Approximate values from a learned model for real and hypothetical materials.

Within ML-r²SCAN with HSE06 band edges, CrSi on Si(001), with segregated Au (remark: this method failed a lab check) is found to have an electron Schottky barrier of 0.68 eV.

CoSi2 on AlGaN2(000-1) was studied in ML-r²SCAN with HSE06 band edges (remark: this method failed a lab check), where its electron Schottky barrier equals 0.74 eV.